Machine-learning estimates, not calculations

When hexagonal Sr(10-11) on rhombohedral Sr2NBr(10-14) is calculated with estimated r²SCAN+rVV10 (remark: this method failed a lab check: work of separation), the interface separation energy is 0.59 J/m^2. When tetragonal CoPt(001) on cubic BaNbO3(100) is calculated with estimated r²SCAN+rVV10, the interface separation energy is 2.69 J/m^2. We ran estimated r²SCAN+rVV10 on a film of Mo(110) on B-terminated aluminium diboride-structured TaB2(0001) (remark: this method has passed no lab check, and failed one on pairs that react) and found that its work of interfacial separation per unit area is 4.75 J/m^2. When TaN(10-10) (P-62m) on hexagonal Pt2Ge(10-10) is calculated with estimated r²SCAN+rVV10, the interface separation energy is 3.64 J/m^2. When P213 CoSi(100) on Pm-3m LuMg(110) is calculated with estimated r²SCAN+rVV10, the interface separation energy is 3.28 J/m^2. When hexagonal NbSi2(10-10) on orthorhombic Nb2B3(010) is calculated with estimated r²SCAN+rVV10, the interface separation energy is 4.02 J/m^2. When Fm-3m VH2(110) on Fd-3m LuIr2(110) is calculated with estimated r²SCAN+rVV10, the interface separation energy is 3.89 J/m^2. When cubic Si(100) on orthorhombic BiInO3(110) is calculated with estimated r²SCAN+rVV10, the interface separation energy is 1.48 J/m^2. We ran estimated r²SCAN+rVV10 on cubic BeS(111)A on hexagonal PbI2(0001) [4H polytype] and found that its interface separation energy is 0.26 J/m^2. When hexagonal Nb3Se4(11-20) on tetragonal BaHI(001) is calculated with estimated r²SCAN+rVV10 (remark: this method failed a lab check: work of separation), the interface separation energy is 0.16 J/m^2. We ran estimated r²SCAN+rVV10 on Fm-3m Au(110) on Cmcm NiB(010) and found that its interface separation energy is 2.75 J/m^2. We ran estimated r²SCAN+rVV10 on Cmc21 WP2(010) on I4/mcm Zr2Si(001) and found that its interface separation energy is 3.73 J/m^2. When cubic V3Sb(111) on orthorhombic Mo2C(101) is calculated with estimated r²SCAN+rVV10, the interface separation energy is 5.27 J/m^2. When Pnma CaTiO3(001) on Pm-3m CsBr(110) is calculated with estimated r²SCAN+rVV10, the interface separation energy is 0.41 J/m^2. When cubic Ti3AlC(111) on cubic Cu3Au(111) is calculated with estimated r²SCAN+rVV10, the interface separation energy is 3.58 J/m^2. When orthorhombic FeAl3Si2(001) on tetragonal TaNi2(001) is calculated with estimated r²SCAN+rVV10, the interface separation energy is 4.48 J/m^2. We ran estimated r²SCAN+rVV10 on orthorhombic Pd3Te2(010) on orthorhombic ZrGe(110) and found that its interface separation energy is 2.23 J/m^2. When hexagonal Pt2Ge(11-21) on tetragonal Hf5Te4(110) is calculated with estimated r²SCAN+rVV10, the interface separation energy is 2.02 J/m^2. We ran estimated r²SCAN+rVV10 on tetragonal PrOBr(001) on cubic Li3Sb(100) and found that its interface separation energy is 0.3 J/m^2. We ran estimated r²SCAN+rVV10 on cubic TiN(100) on trigonal CaO2H2(0001) (remark: this method failed a lab check: work of separation) and found that its interface separation energy is 0.71 J/m^2. We ran estimated r²SCAN+rVV10 on Cmcm YSi(001) on P6/mmm NbAu2(11-20) and found that its interface separation energy is 2.86 J/m^2. We ran estimated r²SCAN+rVV10 on Pm-3m LaSn3(111) on P63/mmc Sr(0001) and found that its interface separation energy is 1.47 J/m^2. We ran estimated r²SCAN+rVV10 on hexagonal BaAgSb(0001) on orthorhombic RuGa2(010) and found that its interface separation energy is 1.05 J/m^2. When orthorhombic SrNbO3(100) on cubic CaF2(110) is calculated with estimated r²SCAN+rVV10 (remark: this method failed a lab check: work of separation), the interface separation energy is 1.15 J/m^2.